ML estimates for real and hypothetical materials (not first-principles results):

CsLa$_{4}$Tl$_{7}$Br$_{20}$ (No. 31) by ML-r²SCAN+rVV10 shifted to the HSE06 gap -> photon energy hν at the 10 per micron onset of direct absorption 4.6 eV
VIr$_{3}$ (No. 164) by ML-DFT (r2SCAN) -> magnetization 0.02 T
SrGa$_{6}$Ni$_{2}$Sb$_{13}$ (No. 25) by ML-DFT (r2SCAN) -> elastic modulus c$_{12}$ 34 GPa
MnW2Cl10 (Cc) by ML-r²SCAN+U+rVV10 -> average elastic wave velocity v$_{m}$ 1.6 km/s
Pt2Al3 (I4/mmm) by ML-DFT (r2SCAN) -> elastic modulus c$_{13}$ 121 GPa
La$_{4}$Cu$_{3}$Mg (No. 25) by ML-DFT (r2SCAN) -> elastic modulus c$_{13}$ 33 GPa
CaZrSb (No. 129) by ML-r²SCAN+rVV10 -> root mean square (RMS) electron velocity on the Fermi surface 5.1 ×10⁵ m/s
La2CuIn3 (Pmm2) by ML-DFT (r2SCAN) -> free-carrier plasma energy without interband screening 3.4 eV